Task: estimate the ML model of the study of a defect (r2SCAN, against HSE06's band edges) result for the Li_Be defect in ZnBeO2 (P-4m2) (remark: further charges may be stable).
Answer: defect's formation energy in mid-gap, under the growth that favours it 0.1 eV

Q: What does ML-r2SCAN+rVV10 with HSE06 band edges give for the Mg_Tl defect in β-Tl2TeO3 (in the growth regime where the defect forms most readily) (remark: further charges may be stable)?
A: The formation energy with Fermi level in mid gap is 1.2 eV.

Q: What does ML-r2SCAN with HSE06 band edges give for the H_i defect in Cu2Mg2Sr3As4 (P-3m1) (in the growth regime where the defect forms most readily) (remark: further charges may be stable)?
A: The formation energy with Fermi level in mid gap is 0.7 eV.

Task: estimate the ML model of the study of a defect (r2SCAN, against HSE06's band edges) result for the H_i defect in ZrBaO3 (Cccm) (remark: further charges may be stable).
Answer: defect's formation energy in mid-gap, under the growth that favours it 0.7 eV

Q: What does ML-r2SCAN with HSE06 band edges give for the Li_Mg defect in Mg2SiO4 (Fd-3m) (in the growth regime where the defect forms most readily) (remark: further charges may be stable)?
A: The formation energy with Fermi level in mid gap is -0.1 eV.

Q: What does ML-r2SCAN+rVV10 with HSE06 band edges give for the Te_Sr defect in Sr2Sb2O2Te3 (C2/m) (in the growth regime where the defect forms most readily) (remark: further charges may be stable)?
A: The formation energy with Fermi level in mid gap is 1.4 eV.

Task: estimate the ML-r2SCAN with HSE06 band edges result for the Zn_i defect in Zn2TlRbCsF7 (I4/mmm) (in the growth regime where the defect forms most readily) (remark: further charges may be stable).
Answer: formation energy with Fermi level in mid gap 2.6 eV

Q: What does an ML model of the study of a defect (r2SCAN, against HSE06's band edges, with one trapped carrier's self-interaction removed) give for O on N's site in YAl7N8 (Cm) (remark: further charges may be stable)?
A: The defect's formation energy in mid-gap, under the growth that favours it is -0.3 eV.

Task: estimate the ML-r2SCAN+rVV10 with HSE06 band edges result for the Li_Sr defect in YSr3P3 (Cmce) (in the growth regime where the defect forms most readily) (remark: further charges may be stable).
Answer: formation energy with Fermi level in mid gap 1.3 eV

Q: What does ML-r2SCAN+rVV10 with HSE06 band edges give for Mg on Cd's site in CdMgTe2 (I-42d) (in the growth that favours it most) (remark: further charges may be stable)?
A: The formation energy with Fermi level in mid gap is 0.0 eV.

Q: What does an ML model of the study of a defect (r2SCAN+rVV10, against HSE06's band edges) give for P on S's site in GaSBr (Pca21) (remark: further charges may be stable)?
A: The defect's formation energy in mid-gap, under the growth that favours it is 0.8 eV.

Q: What does ML-r2SCAN with HSE06 band edges give for V on Ga's site in AgGaGeS4 (I-4) (in the growth that favours it most) (remark: further charges may be stable)?
A: The formation energy with Fermi level in mid gap is 0.7 eV.